Estimates from a network trained on simulations for real and hypothetical materials (not simulated directly)

- ScIn2Pd9 (R-3m): ML-r2SCAN meta-GGA ΘD 263 K
- GaRh₄CaZr₂ (R3̄m): ML-r2SCAN meta-GGA hyperbolic bandwidth 0.000 eV